# Learned estimates of DFT results (not calculations)

Ni2MnK4F13 [P2_1/c, monoclinic]
functional: ML-r2SCAN+U+rVV10
energy separation to the next conduction band of the same spin: 0.0 eV

Au2AlZr [Cmcm, orthorhombic]
functional: ML-r²SCAN
imaginary part of the dielectric constant due to interband transitions at 2 eV: 23

Hg3Te2F2 [I2_13, cubic]
functional: ML-r2SCAN+rVV10 shifted to the HSE06 gap
optical absorption edge at 10 μm⁻¹ (direct transitions only): 2.8 eV

ScUNaO6 [P-31c, trigonal]
functional: ML-r2SCAN+SOC
conduction-band spin-splitting constant α: 0.000 eV Å